Surrogate-model predictions

monoclinic TiS3(001) with an orthorhombic RbO(001) overlayer by ML-r²SCAN+rVV10 → work of separation 0.39 J/m²
Ba(110) on MoO3(100) (molybdite structure) by ML-r²SCAN+rVV10 (remark: this method failed a lab check: a work of adhesion's change between two substrates) → work of separation 3.84 J/m²
P3221 SiO2(10-10) on R-3 ZnPtF6(01-12) by ML-r²SCAN+rVV10 → work of separation 3.02 J/m²
orthorhombic Y4C5(100) with a WC-type ZrTe(10-10) overlayer by ML-r²SCAN+rVV10 → work of separation 1.2 J/m²
orthorhombic ZrGe2(001) with a tetragonal TiAl(101) overlayer by ML-r²SCAN+rVV10 → work of separation 2.89 J/m²
Ta(110) on Ti-ended Ti5Si3(10−11) (Mn5Si3 structure) by ML-r²SCAN+rVV10 (remark: this method has passed no lab check, and failed one on pairs that react) → work of separation 4.12 J/m²
tetragonal Cu2HgSiTe4(103) with a cubic Ti2C(111) overlayer by ML-r²SCAN+rVV10 (remark: this method failed a lab check: work of separation) → work of separation 3.22 J/m²
Pmc21 AlGaN2(010) [wurtzite (10-10)] on P-3m1 PtS2(0001) by ML-r²SCAN+rVV10 → work of separation 0.47 J/m²
orthorhombic Ba2ZnSb2(010) with a cubic RbI(110) overlayer by ML-r²SCAN+rVV10 → work of separation 0.38 J/m²
P4/mmm FePt(101) on P63/mmc BaNiO3(11-20) by ML-r²SCAN+rVV10 (remark: this method failed a lab check: work of separation) → work of separation 1.53 J/m²
cubic Cu3TaS4(110) with an orthorhombic Rb2Se3(010) overlayer by ML-r²SCAN+rVV10 → work of separation 0.72 J/m²
orthorhombic K2S3(100) with a rhombohedral InBO3(10-14) overlayer by ML-r²SCAN+rVV10 → work of separation 0.82 J/m²
cubic GaN(110) with a tetragonal Sn(101) overlayer by ML-r²SCAN+rVV10 (remark: this method failed a lab check: work of separation) → work of separation 1.3 J/m²
monoclinic Nb2Se3(10-1) with a Chevrel-phase Mo3Te4(10-11) overlayer by ML-r²SCAN+rVV10 → work of separation 0.38 J/m²
tetragonal Mo2B(001) with an orthorhombic Cr3C2(001) overlayer by ML-r²SCAN+rVV10 → work of separation 5.9 J/m²
Im-3m K(100) on P6/mmm TaB2(0001) by ML-r²SCAN+rVV10 → work of separation 1.53 J/m²
Fm-3m Ca(100) on Immm LiC(101) by ML-r²SCAN+rVV10 (remark: this method failed a lab check: work of separation) → work of separation 0.97 J/m²
body-centered cubic Nb(110) with an orthorhombic TiGe2(001) overlayer by ML-r²SCAN+rVV10 → work of separation 4.05 J/m²
orthorhombic CrSBr(001) with a rhombohedral CaMgC2O6(10-11) overlayer by ML-r²SCAN+rVV10 → work of separation 0.24 J/m²
rhombohedral SbI3(01-12) with an α-Co2Si(101) overlayer by ML-r²SCAN+rVV10 (remark: this method failed a lab check: work of separation) → work of separation 1.59 J/m²
cubic SrMg(100) with an orthorhombic ScSi(010) overlayer by ML-r²SCAN+rVV10 → work of separation 1.53 J/m²
Fm-3m Li2O(111) on P-3m1 CaMg2As2(0001) by ML-r²SCAN+rVV10 → work of separation 0.6 J/m²
Im-3m Ir3Ge7(100) on P63/mmc NbSe2(0001) by ML-r²SCAN+rVV10 → work of separation 0.99 J/m²
Pb(111)/ZnF2(100) by ML-r²SCAN+rVV10 (remark: this method has passed no lab check, and failed one on pairs that react) → work of separation 0.37 J/m²